Machine-learning estimates, not calculations

[ML-r2SCAN+rVV10] P63/mmc Cr2AlC(0001) on Fm-3m Al(100): work of separation = 4.5 J/m²
[ML-r2SCAN+rVV10] film of Cs2HgO2(110) on cesium chloride (100): work of separation = 0.24 J/m²
[ML-r2SCAN+rVV10] La(001) on WC-ended W2C(110) (ζ-Fe2N structure) (remark: this method has passed no lab check, and failed one on pairs that react): work of separation = 3.28 J/m²
[ML-r2SCAN+rVV10] film of hafnium diselenide (0001) on Cd2GeAs4(100): work of separation = 0.36 J/m²
[ML-r2SCAN+rVV10] film of Cu3Au(110) on cubic carbon(110) (remark: this method failed a lab check: work of separation): work of separation = 3.45 J/m²
[ML-r2SCAN+rVV10] film of nickel monoboride (111) on neodymium diselenide (10-2) (remark: this method failed a lab check: work of separation): work of separation = 1.33 J/m²
[ML-r2SCAN+rVV10] Ag(111) on Nb2O5(100) (B-type pentoxide structure) (remark: this method failed a lab check: a work of adhesion's change between two substrates): work of separation = 0.75 J/m²
[ML-r2SCAN+rVV10] P63/mmc PdTe(10-10) on Pm-3m LaPd3(111): work of separation = 1.77 J/m²
[ML-r2SCAN+rVV10] film of zirconium monosulfide (001) on AlInP2(001) [zincblende (100)] (remark: this method failed a lab check: work of separation): work of separation = 0.43 J/m²
[ML-r2SCAN+rVV10] film of AlInN2(110) [wurtzite (10-10)] on calcium metaantimonate (10-11): work of separation = 1.69 J/m²
[ML-r2SCAN+rVV10] film of Ti2GaC(0001) on body-centered cubic tungsten(100): work of separation = 4.73 J/m²
[ML-r2SCAN+rVV10] film of dysprosium dihydride (111) on manganese sulfide (100) (remark: this method failed a lab check: work of separation): work of separation = 1.2 J/m²
[ML-r2SCAN+rVV10] film of tin tungstate (010) on molybdenum diselenide (0001): work of separation = 0.21 J/m²
[ML-r2SCAN+rVV10] film of TbHg(100) on gallium antimonide (110) (remark: this method failed a lab check: work of separation): work of separation = 2.16 J/m²
[ML-r2SCAN+rVV10] Fm-3m Ni(100) on I4/mmm In(001): work of separation = 2.81 J/m²
[ML-r2SCAN+rVV10] Pa-3 RuSe2(100) on Pm-3m BaSnO3(100): work of separation = 0.79 J/m²
[ML-r2SCAN+rVV10] film of niobium monoxide (100) on palladium monotelluride (10-10): work of separation = 2.57 J/m²
[ML-r2SCAN+rVV10] interface between palladium(001) and carbon(110) (diamond structure) (remark: this method failed its lab check): work of separation = 4 J/m²
[ML-r2SCAN+rVV10] film of indium monotelluride (111) on Ti6O(0001): work of separation = 2.51 J/m²
[ML-r2SCAN+rVV10] film of ditungsten carbide (010) on CaTi2O4(010): work of separation = 3.3 J/m²
[ML-r2SCAN+rVV10] Pm-3m TmTl(110) on Fm-3m K2Se(110) (remark: this method failed a lab check: work of separation): work of separation = 0.9 J/m²
[ML-r2SCAN+rVV10] film of LiRhO2(0001) on zinc orthostannate (011) [spinel (111)]: work of separation = 1.28 J/m²
[ML-r2SCAN+rVV10] film of PrPt2(100) on cadmium cyanamide (11-20) (remark: this method failed a lab check: work of separation): work of separation = 1.83 J/m²
[ML-r2SCAN+rVV10] interface between potassium(110) and antimony trioxide (100) (valentinite structure) (remark: this method failed a lab check: a work of adhesion's change between two substrates): work of separation = 0.51 J/m²